Properties predicted by machine learning for possibly hypothetical materials:

At the ML-r2SCAN+rVV10 with HSE06 band edges level, a Cu(100) contact to MgF2(110) (remark: this method failed a lab check) shows an electron barrier of 2.65 eV.